Values estimated by a neural network for known or invented materials (not calculations).

| formula | space group | theory | estimated energy gap [eV] |
|---|---|---|---|
| orthorhombic Y4Ni3Ir | Pmm2, no. 25 | ML-DFT-PBEsol | 0.00 |
| rhombohedral La4GeSb6Pb2Se3 | R3m, no. 160 | ML-r²SCAN+rVV10 | 0.00 |